Output of a DFT surrogate for possibly hypothetical materials:

SrCa3CdO5 [Immm]; ML-r2SCAN meta-GGA; m<sub>h</sub>* 1.38 m₀
monoclinic Hf<sub>8</sub>Ga<sub>2</sub>Co<sub>3</sub>Ni<sub>5</sub>Pd<sub>2</sub> [C2/m, no. 12]; ML-r2SCAN meta-GGA; plasma frequency ω<sub>p</sub> 2.27 eV